Task: estimate the ML-r²SCAN+D3 result for amorphous silicon-selenium-sulfur (7 at.% Si, 6 at.% Se and 87 at.% S) (remark: a learned potential made the glass).
Answer: predicted band gap (tail states excluded) 2.50 eV

Q: What does ML-HSE06 hybrid DFT give for amorphous Si19.5Al18.8O50.6N11.1 (remark: a learned potential made the glass)?
A: The predicted band gap Eg including band-tail states is 4.68 eV.

Q: What does ML-HSE06 hybrid DFT give for amorphous Ge25Mg6.5Sc4.7O63.7 (remark: a learned potential made the glass)?
A: The predicted band gap Eg including band-tail states is 4.64 eV.

Task: estimate the ML-r²SCAN+D3 result for amorphous silicon-arsenic-selenium-sulfur (4 at.% Si, 43 at.% As, 44 at.% Se and 9 at.% S) (remark: a learned potential made the glass).
Answer: predicted band gap (tail states excluded) 1.75 eV

Task: estimate the ML-HSE06 hybrid DFT result for amorphous germanium-arsenic-selenium (12 at.% Ge, 33 at.% As and 55 at.% Se) (remark: a learned potential made the glass).
Answer: predicted band gap (tail states excluded) 2.20 eV

Task: estimate the ML-r²SCAN+D3 result for amorphous silicon-tellurium-sulfur (32 at.% Si, 55 at.% Te and 13 at.% S) (remark: a learned potential made the glass).
Answer: predicted band gap (tail states excluded) 1.51 eV

Task: estimate the ML-r2SCAN meta-GGA result for amorphous Si26.3Ta6.7Al2.5O47.1N17.4 (remark: a learned potential made the glass).
Answer: predicted band gap Eg including band-tail states 2.55 eV

Task: estimate the ML-HSE06 hybrid DFT result for amorphous As41Si23Se36 (remark: a learned potential made the glass).
Answer: predicted band gap (tail states excluded) 2.22 eV

Q: What does ML-r²SCAN+D3 give for amorphous gallium-germanium-tellurium-selenium (12 at.% Ga, 3 at.% Ge, 55 at.% Te and 30 at.% Se) (remark: a learned potential made the glass)?
A: The predicted band gap (tail states excluded) is 1.00 eV.

Q: What does ML-HSE06 hybrid DFT give for amorphous gallium-arsenic-selenium (11 at.% Ga, 26 at.% As and 63 at.% Se) (remark: a learned potential made the glass)?
A: The predicted band gap (tail states excluded) is 2.08 eV.

Task: estimate the ML-r2SCAN meta-GGA result for amorphous Mg21Si10.1Ti9.3O59.7 (remark: a learned potential made the glass).
Answer: predicted band gap Eg including band-tail states 3.33 eV

Task: estimate the ML-HSE06 hybrid DFT result for amorphous Ta21Si12.8O42.4N23.8 (remark: a learned potential made the glass).
Answer: predicted band gap Eg including band-tail states 3.20 eV

Q: What does ML-r²SCAN+D3 give for amorphous gallium-arsenic-tellurium (14 at.% Ga, 8 at.% As and 78 at.% Te) (remark: a learned potential made the glass)?
A: The predicted band gap (tail states excluded) is 0.91 eV.

Task: estimate the ML-r2SCAN meta-GGA result for amorphous Si24.8Sr15.8O47.5N11.9 (remark: a learned potential made the glass).
Answer: predicted band gap Eg including band-tail states 3.42 eV

Q: What does ML-HSE06 hybrid DFT give for amorphous Al33.7Sc10.1O37.1N19.1 (remark: a learned potential made the glass)?
A: The predicted band gap Eg including band-tail states is 3.95 eV.

Task: estimate the ML-r²SCAN+D3 result for amorphous gallium-tellurium-sulfur (10 at.% Ga, 6 at.% Te and 84 at.% S) (remark: a learned potential made the glass).
Answer: predicted band gap (tail states excluded) 1.58 eV